Surrogate-model predictions

{"compound": "rutile SnO2", "space_group": "P42/mnm", "system": "Nb replacing a Sn atom paired with a N_i interstitial", "method": "ML-estimated HSE06", "remark": "shallow levels aren't counted", "position of the +1/0 level above the VBM [eV]": 1.71}